Estimates, from a fitted model

For each compound: ML-estimated c-axis lattice constant [nm]; ML-estimated Debye temperature θ_D [K]
tetragonal Ca-Pb compound CaPb (I4_1/acd, tetragonal) | 0.945 170
hexagonal Ca-Ni-Sn compound CaNiSn (P6_3mc, hexagonal) | 0.549 280
tetragonal CaTa2Co2O8 (calcium tantalum cobalt oxide) (I4_1/acd, tetragonal) | 1.409 450
rhombohedral Fe6Ge4Cl (R-3m, rhombohedral) | 0.972 370
rhombohedral La-Ni compound La3Ni2 (R-3, rhombohedral) | 0.929 150
Sr3BN3 (P4/mmm) | 0.905 300
tetragonal NdCo10S2 (neodymium cobalt sulfide) (I4/mmm, tetragonal) | 0.723 360
tetragonal LiCdPS4 (I-4, tetragonal) | 0.945 260